Estimates for ideal, clean interfaces

compound & method & remark & work of separation [J/m²] \\
\hline
rhombohedral Pt$_{3}$Te$_{4}$(0001) deposited on monoclinic LaNbO$_{4}$(110) & ML-predicted r2SCAN+rVV10 & this method failed a lab check: work of separation & 0.48 \\
P-62m TaN(10-10) on P63/mmc V2GaC(0001) & ML-predicted r2SCAN+rVV10 & - & 5.94 \\
orthorhombic Ir$_{2}$Si(100) deposited on monoclinic ZrTe$_{3}$(001) & ML-predicted r2SCAN+rVV10 & - & 1.92 \\
Fm-3m Yb(111) on Amm2 KNbO3(010) & ML-predicted r2SCAN+rVV10 & this method failed a lab check: work of separation & 1.67 \\
cubic ZrRu(100) deposited on anti-ThCr2Si2-type Gd$_{2}$BiO$_{2}$(001) & ML-predicted r2SCAN+rVV10 & - & 3.23 \\
I4/mmm In(001) on P41212 SiO2(001) & ML-predicted r2SCAN+rVV10 & this method failed a lab check: work of separation & 1.1 \\
corundum-type Mg$_{4}$Nb$_{2}$O$_{9}$(0001) deposited on hexagonal Na$_{3}$P(10$\bar{1}$0) & ML-predicted r2SCAN+rVV10 & - & 1.63 \\
B2 TiRe(100) deposited on cubic SrF$_{2}$(110) & ML-predicted r2SCAN+rVV10 & this method failed a lab check: work of separation & 0.69 \\
Im-3m W(110) on P-31m CaSb2O6(10-11) & ML-predicted r2SCAN+rVV10 & this method failed a lab check: work of separation & 2.74 \\
hexagonal MnTe(10$\bar{1}$2) deposited on tetragonal K$_{2}$PdCl$_{4}$(111) & ML-predicted r2SCAN+rVV10 & - & 0.49 \\
tetragonal SnO(001) deposited on tetragonal Cu$_{2}$ZnSiTe$_{4}$(001) & ML-predicted r2SCAN+rVV10 & - & 0.4 \\
CsCl-type NdCd(111) deposited on cubic AcH$_{2}$(111) & ML-predicted r2SCAN+rVV10 & - & 1.45 \\